Machine-learning estimates for materials that may not exist (not calculations):

1. triclinic Cs2CaTl14Si8Ge7Te32 [P-1, no. 2]: ML-r²SCAN+rVV10 and r²SCAN combined IR intensity of all vibrational modes 4382 km/mol
2. hexagonal La3CuPbS7 [P63, no. 173]: ML-r²SCAN combined IR intensity of all vibrational modes 5609 km/mol
3. triclinic Ba3Ta2O2(PO4)4 [P-1, no. 2]: ML-r²SCAN combined IR intensity of all vibrational modes 23833 km/mol
4. orthorhombic Ce6MnCu2Te8S4 [Pmn21, no. 31]: ML-r²SCAN and PBEsol+U combined IR intensity of all vibrational modes 6259 km/mol
5. rhombohedral KTaF6 [R-3, no. 148]: ML-r²SCAN combined IR intensity of all vibrational modes 1949 km/mol
6. trigonal Cd2Ni(CN)6 [P-31m, no. 162]: ML-r²SCAN combined IR intensity of all vibrational modes 5734 km/mol
7. trigonal LaNiWO6 [P312, no. 149]: ML-r²SCAN+U and HSE06 combined IR intensity of all vibrational modes 9999 km/mol
8. CaMgZn2O4 [I-42m]: ML-r²SCAN combined IR intensity of all vibrational modes 4168 km/mol
9. triclinic Ge4Fe2O11 [P-1, no. 2]: ML-r²SCAN combined IR intensity of all vibrational modes 12732 km/mol
10. monoclinic Rb2CaAc2ZrTe8 [Cm, no. 8]: ML-r²SCAN+rVV10 and r²SCAN combined IR intensity of all vibrational modes 2409 km/mol
11. Ba2NdTaO6 [C2/m]: ML-r²SCAN combined IR intensity of all vibrational modes 11968 km/mol
12. orthorhombic CuGaWMo2O8 [Cmc21, no. 36]: ML-r²SCAN combined IR intensity of all vibrational modes 12442 km/mol
13. Cu2SnCrO6 [P1]: ML-r²SCAN+U and HSE06 combined IR intensity of all vibrational modes 8479 km/mol
14. monoclinic Na2LaYS4 [P2/m, no. 10]: ML-r²SCAN combined IR intensity of all vibrational modes 3094 km/mol
15. KMnF3 [Pm-3m]: ML-r²SCAN+U and HSE06 combined IR intensity of all vibrational modes 1135 km/mol
16. orthorhombic Ac2RuO5 [Pmm2, no. 25]: ML-PBEsol+U combined IR intensity of all vibrational modes 8288 km/mol